Estimated by a model fitted to DFT

Compound & Space group & System & Theory & Result \\
\hline
wurtzite BeO & - & single Ca atom replacing Be as a nearest neighbour of B occupying one Be site & ML-HSE06 & binding energy (positive if they attract) (between neutral defects) 0.71 eV \\
hafnon, HfSiO4 & - & single Cu interstitial and B occupying one Si site on neighbouring sites & ML-estimated HSE06 & binding energy for all-neutral constituents 6.23 eV \\
sinoite (Si2N2O) & - & complex of arsenic on the nitrogen site and germanium substituting for silicon & ML-HSE06 & binding energy of the pair in charge state +1 0.38 eV \\
monoclinic HfO2 & P21/c & Mo_Hf substitutional defect paired with an extra H atom between lattice sites at nearest-neighbour distance & surrogate HSE06 & binding energy (positive if they attract) (Mo_Hf(0) + H_i(-1) → Mo_Hf–H_i(-1)) 0.17 eV \\
zinc-blende InP & F-43m & nearest-neighbour pair of C on the P sublattice and La on the In sublattice & surrogate HSE06 & binding energy (positive if they attract) (between neutral defects) 0.28 eV \\
monoclinic ZrO2 & P21/c & Fe atom at an interstitial site beside B on the Zr site & ML-predicted HSE06 & binding energy (positive if they attract) (B_Zr(0) + Fe_i(+3) → B_Zr–Fe_i(+3)) 1.68 eV \\
θ-Al2O3 & - & Li_Al-O_Al pair & estimated HSE06 & binding energy of the neutral pair 3.42 eV \\
diamond cubic Si & Fd-3m & Pd in place of one Si atom next to a Si interstitial & ML-HSE06 & neutral complex dissociation energy 2.47 eV \\
zinc-blende ZnS & - & Na-on-Zn substitution with Ag on the Zn sublattice as its nearest neighbour & surrogate HSE06 & defect-pair binding energy for Ag_Zn(+1) + Na_Zn(-1) → Ag_Zn–Na_Zn(0) 0.52 eV \\
alpha-Ge & - & interstitial Be adjacent to Ga on the Ge sublattice & ML-HSE06 & binding energy (positive if they attract) (Fermi level at the conduction band's bottom) 0.24 eV \\
rock-salt MgO & - & nearest-neighbour pair of Ni substituting for Mg and interstitial Li & ML-predicted HSE06 & binding energy when E_F lies at the valence band's top -0.73 eV \\
bulk 2H-MoS2 & - & complex of the Ag_Mo substitutional defect and the O-on-S substitution at nearest-neighbour separation & estimated HSE06 & binding energy (positive if they attract) (Fermi level at the valence band's top) 0.47 eV \\
zincite (ZnO) & - & Cu at an interstitial site as a nearest neighbour of Si at a site normally held by Zn & ML-predicted HSE06 & binding energy (positive if they attract) (Fermi level at the conduction band's bottom) -0.54 eV \\
fluorite CaF2 & - & P_F substitutional defect next to interstitial Be & estimated HSE06 & energy lowering upon pairing, P_F(+2) + Be_i(+2) → P_F–Be_i(+4) -0.75 eV \\
alpha-GaN & - & complex of interstitial Be and F at an interstitial site at nearest-neighbour separation & ML-predicted HSE06 & binding energy of the complex formed via Be_i(+2) + F_i(-1) → Be_i–F_i(+1) 1.62 eV \\
HfZrO4 & Pc & La on Zr's site next to a vacancy of Zr, an ordered alloy & surrogate HSE06 & equilibrium binding energy at the host's own trapped hole's level 1.32 eV \\
β-Si3N4 & - & Zn on Si's site next to interstitial O & ML-estimated HSE06 & neutral-state association energy 0.91 eV \\
InGaZnO4 & P2/m & Hf on Ga's site next to Zn on Ga's site, an ordered alloy & ML-estimated HSE06 & binding energy (positive if they attract) (between neutral defects) 2.88 eV \\
α-quartz GeO2 & P3121 & S_O-Cu_i pair & ML-HSE06 & charge-neutral pair binding energy 0.59 eV \\
c-BN & - & K-on-B substitution next to Ga at a site normally held by B & surrogate HSE06 & binding energy (positive if they attract) (Fermi level at the conduction band's bottom) -0.14 eV \\
wurtzite AlN & P63mc & V_N-Li_i complex & estimated HSE06 & reaction energy gain for v_N(-1) + Li_i(+1) → v_N–Li_i(0) 2.12 eV \\
rutile TiO2 & - & F at an O site beside C on the O site & ML-estimated HSE06 & pair binding energy at total charge +7 -0.19 eV \\
alpha-quartz SiO2 & - & single K interstitial next to Na at an interstitial site & estimated HSE06 & binding energy (positive if they attract) (between neutral defects) 3.65 eV \\
3C-SiC & F-43m & Na_i defect as a nearest neighbour of one C atom in place of a host Si atom & ML-HSE06 & binding energy evaluated at the conduction band's bottom 0.32 eV \\
bixbyite In2O3 & - & nearest-neighbour pair of C on the In sublattice and the La_In substitutional defect & ML-HSE06 & energy lowering upon pairing, C_In(+2) + La_In(+1) → C_In–La_In(+3) 0.59 eV \\
β-Ga2O3 & - & nearest-neighbor pair of Zn in place of one Ga atom and Ni at a Ga site & ML-predicted HSE06 & binding energy (attraction positive) for Ni_Ga(+1) + Zn_Ga(+1) → Ni_Ga–Zn_Ga(+2) 0.16 eV \\
zinc-blende ZnTe & - & Si on the Te site paired with an extra, interstitial O atom & ML-estimated HSE06 & binding energy (positive if they attract) (Si_Te(0) + O_i(0) → Si_Te–O_i(0)) 0.92 eV \\
CuAu-I ordered InGaAs2 & P-4m2 & interstitial Be next to interstitial Mn, an ordered alloy & ML-HSE06 & binding energy (positive if they attract) (between neutral defects) 0.44 eV \\
zinc-blende AlAs & - & 1NN complex of an interstitial F atom with Cl at a site normally held by As & ML-predicted HSE06 & E_B (neutral) 2.14 eV \\
diamond & - & Be on C's site next to interstitial Cr & ML-estimated HSE06 & energy released by the reaction Be_C(-1) + Cr_i(+2) → Be_C–Cr_i(+1) 5.05 eV \\
SiGe, ordered as zinc blende (the real alloy is random) & - & complex of an In_Ge substitution and a V_Si vacancy & surrogate HSE06 & energy released by the reaction In_Ge(-1) + v_Si(-1) → In_Ge–v_Si(-2) 0.66 eV \\
hexagonal La2O3 & P-3m1 & Ba substituting for La paired with C in place of one La atom & ML-predicted HSE06 & binding energy evaluated at the conduction band's bottom -0.25 eV \\